Wherever a method is named below, the value is a machine-learned estimate of what it would give, not a calculation or measurement. Some random noise has been added.

[estimated r2SCAN] The segregation energy (final minus initial energy as the dopant leaves the semiconductor interior for the best interface site) for the N_Ge substitutional defect at the interface that Ge (111) forms with TaPd$_3$ (relaxed from COD 1523443) (remark: an idealized interface) is -1.5 eV.
Evaluating the best-site segregation energy for an interstitial Cl atom at an interface site in the Eu/SiGe (001) stack (remark: an idealized interface) with estimated r2SCAN gives -7.0 eV.
Modelling the strontium–zirconium complex (Sr_{Ge}–Zr_{Si}) in zinc-blende SiGe (F-43m, #216, atomically ordered alloy) with estimated HSE06, one finds that the E_b (positive means attraction) for neutral defects is about 2.5 eV.
Note on F on Si's site next to W on Ge's site in zinc-blende SiGe (F-43m, an ordered alloy): binding energy of the complex (energy released on pairing) for neutral pair from neutral constituents with estimated HSE06 is about 2.50 eV.
For the NiAl (110)/ζ-Fe2N-type Mo$_2$C (111) stack with 5.1e14 atoms/cm² of H between the layers (remark: this method has passed no lab check, and failed one on pairs that react), estimated r2SCAN+rVV10 gives the relaxed film-substrate work of separation as 2.3 J m-2.
For the interfacial work of separation (both surfaces relaxed, impurity retained by the one that binds it more strongly) for Cd (0001) on HfO$_2$ (001) (baddeleyite type) with F impurities at 1.3e15 cm⁻² between them (remark: not checked against measurements), the estimated r2SCAN value is 1.4 J m-2.
The entry for an interstitial Ta atom at the interface of Ca on Si (111) (remark: an idealized interface) records the estimated r2SCAN segregation energy as about -1.7 eV.
Density functional theory with estimated r2SCAN puts the work of separation (relaxed separated slabs minus the joined interface, per unit area, with the impurity on its preferred side) for matlockite-type LaOBr (001) covered first with B at a coverage of 1.17 ML and then with Sn (100) (remark: not checked against measurements) at 0.16 J m-2.
